Properties predicted by machine learning for possibly hypothetical materials (not calculations)

When CrSi3 [Fddd] is calculated with ML-r²SCAN, the hole polaron binding is 10.8 meV.
When BiGdLiRh [F-43m, no. 216] is calculated with ML-r²SCAN, the distance to the next valence band of its spin is 0.042 eV.
When Au$_{2}$BiCa$_{5}$ [P6$_{3}$/mmc, no. 194] is calculated with ML-r²SCAN, the resistivity times mean free path along best axis is 32.5 ×10⁻¹⁶ Ω m².
We ran ML-r²SCAN on HfMg$_{3}$Sc$_{3}$ [P6$_{3}$/m, no. 176] and found that its mean interband ε2 from 800 to 2500 nm is 40.5.
We ran ML-r2SCAN+rVV10 with HSE06 band edges on Pnma GeSe(100) on Fd-3m Si(100) and found that its conduction offset (film less substrate) is 0.11 eV.
When Ag6ZnSn [P4/mmm] is calculated with ML-r²SCAN, the longitudinal sound speed is 3.55 km/s.
When Al$_{2}$Br$_{8}$Mg [C2/c, no. 15] is calculated with ML-r2SCAN+rVV10 shifted to the HSE06 gap, the direct absorption at 589 nm is 0.0 per μm.
When Ca$_{2}$Fe$_{2}$N$_{5}$Ta [C2, no. 5] is calculated with ML-r²SCAN, the largest atomic moment is 3.16 μB.
We ran ML-r²SCAN on OSiZr$_{3}$ [Cmcm, no. 63] and found that its Poisson ratio is 0.265.
When AlTe (aluminum monotelluride) [C2/m, no. 12] is calculated with ML-DD-r2SCANH with spin-orbit coupling, the excess of the least direct gap over the band gap by DD-r2SCANH is 0.242 eV.
When CuInSe$_{3}$Zr [Cmcm, no. 63] is calculated with ML-r²SCAN, the birefringence is 0.458.
When AuBr$_{5}$O$_{14}$ [P2$_{1}$/c, no. 14] is calculated with ML-r2SCAN+rVV10 shifted to the HSE06 gap, the refractive index at 589 nm is 2.11.
We ran ML-r2SCAN+rVV10 on Br$_{8}$HgSr$_{3}$ [R-3m, no. 166] and found that its estimated least direct gap is 2.12 eV.
We ran ML-r²SCAN on Ga$_{2}$RhSr [P2$_{1}$/m, no. 11] and found that its longitudinal sound speed is 4.04 km/s.
We ran ML-r²SCAN on Cu2OCl2 [Fddd] (at 300 K) and found that its lattice thermal conductivity (c) is 3.13 W/(m K).
When Sc2AuPdSi2 [P-6m2] is calculated with ML-r²SCAN, the width of hyperbolic range is 0.000 eV.